Surrogate-model predictions (not first-principles results):

We ran an ML model of a dielectric-dependent hybrid with spin–orbit coupling on the interface of β-AlGaO3 with β-Al0.5In0.25Ga1.25O3 on β-Al0.5Ga1.5O3(010) (remark: this method failed a lab check) and found that its VBO (first layer − the second layer) is -0.13 eV.